ML-r2SCAN gives the (010) surface of Gd5Ir2 (C2/c) a work function of 2.89 eV.